Properties predicted by machine learning for known or invented materials

| Crystal | Symmetry | Case | Theory | Remark | Result |
|---|---|---|---|---|---|
| solid solution of thallium in tantalum at a temperature of 400 K | - | - | ML-r2SCAN meta-GGA | - | Gibbs free energy of grain boundary segregation -0.6 eV |
| (100) Ga3Al8RhO18 surface | P2_1/m | - | ML-r2SCAN meta-GGA | - | IP 5.8 eV |
| Hf2In2Ga2Pd5Rh | P31m | - | ML-r2SCAN meta-GGA | - | G 47 GPa |
| TiSbSe | P4/nmm | - | ML-r2SCAN+rVV10 | - | estimated band gap 0.0 eV |
| Zr3Hf2Zn | P4/mmm | - | ML-r2SCAN meta-GGA | - | G 42 GPa |
| Ba3Sr3Ga10Se21 | P-1 | - | ML-r2SCAN+rVV10 | - | E_f -1.3 eV per atom |
| Ir2SnO5 | Pnma | - | ML-r2SCAN+rVV10 | - | E_f -1.1 eV per atom |
| amorphous Sc63Zr35Ti2 oxide | - | - | ML-r2SCAN+rVV10 | a learned potential made the glass | dens. 4.5 g/cm³ |
| Gd3Y5O12 | P1 | (10-1) surface | ML-r2SCAN meta-GGA | - | surface energy 1.2 J m-2 |
| (001) NiAl2O4 surface | P2/m | - | ML-DFT (PBEsol) | - | IP 6.1 eV |
| monolayer WSi2N4 on Cu(110) | - | - | ML-r2SCAN+rVV10 with HSE06 band edges | this method failed a lab check | electron barrier height 0.5 eV |
| Co3Ga3Au2 | Pmmm | - | ML-r2SCAN meta-GGA | - | G 50 GPa |
| ZnRuO4 | I-4 | neutral Ru-site vacancy, Ru-rich | ML-r2SCAN meta-GGA | - | formation enthalpy 5.6 eV |
| a-ZrO2 with a crystalline V3TaC4 overlayer | - | - | ML-r2SCAN meta-GGA | a learned potential made the glass | unrelaxed Wad 1.5 J m-2 |
| AgRbZnSnGa4 | I-4 | temperature: 300 | ML-r2SCAN meta-GGA | - | mean κ_lat at 300 K with no phonon–isotope scattering (r2SCAN phonon BTE) 1.1 W/(m K) |
| amorphous Sn0.7Ge0.22In0.08O1.96 | - | - | ML-r2SCAN+rVV10 | a learned potential made the glass | dens. 6.1 g/cm³ |